- AgAlSiS<sub>4</sub> in P4<sub>2</sub>/n: ML-r2SCAN+rVV10 hole mass 1.96 m0